Rough figures, taken from calculations and perturbed at random

When P on C's site next to S on C's site in C (Fd-3m) is calculated with approximate HSE (remark: P_C–S_C(+3) may not be converged), the binding energy (positive if they attract) (P_C(+1) + S_C(+2) → P_C–S_C(+3)) is -3.06 eV.
When As on N's site next to Sc on Ga's site in wurtzite GaN (P63mc) is calculated with approximate HSE, the binding energy (positive if they attract) (between neutral defects) is -0.46 eV.
When Li at the Al position next to a N monovacancy in wurtzite aluminum nitride (P6_3mc) is calculated with approximate HSE, the binding energy (positive if they attract) (Li_Al(0) + v_N(+1) → Li_Al–v_N(+1)) is 3.45 eV.
When a substitutional B dopant next to a substitutional N dopant in diamond cubic silicon (Fd-3m) is calculated with approximate HSE, the binding energy (positive if they attract) (B_Si(-1) + N_Si(0) → B_Si–N_Si(-1)) is 0.27 eV.